formula	symmetry	case	functional	remark	result
NiH17C12O4	P212121	-	ML-r2SCAN+rVV10	-	shear modulus G 7.7 GPa
hydrogen in aluminum at 550 K	-	-	ML-DFT (r2SCAN)	-	free energy of grain boundary segregation -0.20 eV
KNbO3/BaTi0.75Ge0.25O3 on YAlO3(001)	-	-	an ML model of a dielectric-dependent hybrid with spin–orbit coupling	this method failed a lab check	valence-band offset (KNbO3 minus BaTi0.75Ge0.25O3) -0.29 eV
non-crystalline Al2O3–La2O3 (73 mol% Al2O3, 27 mol% La2O3)	-	-	ML-r2SCAN+rVV10	a learned potential made the glass	elastic modulus 112 GPa
silver niobium sulfide AgNbS3	#144	(10-10) surface plane	ML-DFT (r2SCAN)	-	surface energy γ 0.26 J m-2
a-Co79Ta21 (at.%)	-	-	ML-DFT (r2SCAN)	a learned potential made the glass	ρ 11.47 g/cm3
strontium nickel hafnium oxide Sr2NiHfO6	#225	-	ML-r2SCAN+U	-	hole effective mass m_p* 2.29 mₑ
NaCl (100)/Bi2Al4O9 (100) heterojunction	-	-	ML-r2SCAN+rVV10 with HSE06 band edges	-	valence-band offset (NaCl minus Bi2Al4O9) -1.59 eV
LiSbS2	#148	-	ML-DFT (r2SCAN)	-	formation energy from the elements -0.76 eV atom⁻¹
indium gallium antimonide In2Ga11Sb21	#15	-	ML-r2SCAN+rVV10	without LO-TO splitting	highest Γ-point phonon frequency 234 cm-1
Mn-Zn-Sn-Mg compound Mn4Zn2SnMg	#123	-	ML-hybrid DFT (HSE06)	-	estimated band gap 0.00 eV
La-Pd-Ti compound LaPd2Ti	#123	Ti and Pd on each other's sites, charge: 0	ML-DFT (r2SCAN)	-	defect formation energy E_form of a closely spaced antisite pair 0.94 eV
bilayer CuSe	-	-	ML-r2SCAN+rVV10	this method failed a lab check	work of separation 0.374 J m-2
amorphous Al57As39La4 oxide	-	-	ML-DFT (r2SCAN)	a learned potential made the glass	energy of formation -2.69 eV atom⁻¹
a-Co78B4P18 (at.%)	-	-	ML-DFT (r2SCAN)	a learned potential made the glass; the modulus is about 15% above a fully relaxed glass's	elastic modulus 164 GPa
Nb13SbS17	#160	-	ML-hybrid DFT (HSE06)	-	estimated band gap 0.00 eV
scandium gallium nitride ScGa3N4	#31	-	ML-r2SCAN, quasi-harmonic to first order	-	α_V/3 at 300 K (r2SCAN) 3.7 ppm/°C
CaLu3GaSiO9	P21/c	temperature: 300	ML-DFT (r2SCAN)	-	isotopically pure average lattice thermal conductivity at 300 K (r2SCAN, BTE) 1.86 W/m-K
LiYb2Ti3VO11	I-4m2	-	ML-DFT (r2SCAN)	-	bulk elastic modulus 169 GPa
zirconium bismuth tungsten oxide Zr2BiWO7	#5	-	ML-hybrid DFT (HSE06)	without LO-TO splitting	highest Γ-point phonon frequency 762 cm-1
barium tungstate (BaWO4)	#88	Tb-on-Ba substitution	ML-hybrid DFT (HSE06)	further charges may be stable; 4f levels left out	(+/0) donor level above the valence band 5.20 eV
monolayer MoS2 on AuIn2(111)	-	-	ML-r2SCAN+rVV10 with HSE06 band edges	this method failed a lab check	electron Schottky barrier 0.42 eV
Ni4Mn4Ti7TaO24	#146	neutral O vacancy, at the O-rich extreme	ML-DFT (r2SCAN)	-	defect formation enthalpy ΔH_f 5.39 eV
non-crystalline (La2O3)0.609(Ta2O5)0.209(HfO2)0.182	-	-	ML-r2SCAN+rVV10	a learned potential made the glass	formation energy E_f -3.62 eV atom⁻¹